According to ML-r²SCAN, Al2O3 with a crystalline Hf3WN4 overlayer, interfacial oxygen 2 nm⁻² (remark: a learned potential made the glass) has a rigid work of separation of 3.74 J m-2.